Crystal; Functional; Remark; Ideal work of separation [J/m^2]
YGa₂(112̄0) deposited on Zr₃GeO₈(101); ML-r²SCAN+rVV10; this method failed a lab check; 1.81